Note: every value here is a machine-learned estimate of the named method's result; none was calculated or measured. Some random noise has been added.

ML-estimated r2SCAN+rVV10 predicts the interfacial work of separation for the Cd(0001)/LiTaO3(11-20) (lithium niobate structure) stack with N at an areal density of 6.2 nm^-2 between the layers (remark: this method failed a lab check: a work of adhesion's change between two substrates) to be 0.8 J/m2.
The short answer is that the ML-estimated r2SCAN+rVV10 relaxed separation work (lower of the values for leaving the impurity on the film or on the substrate) for an interface holding 12.5 atoms/nm² of F between Ru(0001) and Si3N4(10-10) (β-silicon nitride structure) (remark: this method failed its lab check) is about 2.25 J/m2.
For TiN(001) on TiO2(100) (rutile structure) with Cl at an areal density of 13.6 nm^-2 between them (remark: this method failed a lab check: a work of adhesion's change between two substrates), ML-estimated r2SCAN+rVV10 gives the relaxed separation work (lower of the values for leaving the impurity on the film or on the substrate) as 0.4 J/m2.
When Ir(001) deposited over F impurities at 5.0e14 cm⁻² on TiN(001) (rock salt structure) (remark: this method has passed no lab check, and failed one on pairs that react) is treated with ML-estimated r2SCAN+rVV10, the impurity-modified work of separation is 0.8 J/m².
Property: relaxed film-substrate work of separation; system: a film of Ta(110) on molybdenum disilicide-type WSi2(101) with 7.4 Cr atoms per square nanometre at the interface (remark: this method has passed no lab check, and failed one on pairs that react); ML-estimated r2SCAN+rVV10 value: 4.3 J/m2.
Within the ML-estimated r2SCAN+rVV10 approximation, the relaxed work of separation (impurity left on the energetically preferred surface) for an interface holding an amount of C equivalent to 1.40 ML between Sc(0001) and Ta-ended CuAl2-type Ta2B(001) (remark: this method has passed no lab check, and failed one on pairs that react) takes the value about 3.6 J/m2.
